Estimates, from a fitted model

# ML-estimated band-gap energy [eV]; ML-estimated linear coefficient of thermal expansion [10⁻⁶ K⁻¹]; ML-estimated coefficient of thermal conductivity [W/(m K)]
RbYSiS4 (space group P212121) | 3.7 18.4 1.2
In0.55Ga1.45HgSe4 | 1.8 9.1 1.0
CCl3.94Br0.06 (space group C2/c) | 5.3 38.2 1.4
K2In3CuO6 | 2.5 12.7 3.4
KGa0.1In0.9Se2 | 2.5 22.3 1.0
Ca3Co2I2O5 | 2.3 16.7 2.9
Sm2Sn2O5 (space group P2_1/c) | 2.6 10.3 2.1
Al0.36Zn1.1Ga1.44Ge0.1O4 | 4.7 6.4 6.8